Machine-learning estimates, not calculations

Formula; Theory; Ideal work of separation (W_sep) [J/m2]
D0a TaNi3(001)/MAX-phase Ti2GaN(0001) junction; ML-predicted r2SCAN+rVV10; 5.28
rhombohedral KPrO2(0001)/cubic GeTe(111) junction; ML-predicted r2SCAN+rVV10; 0.48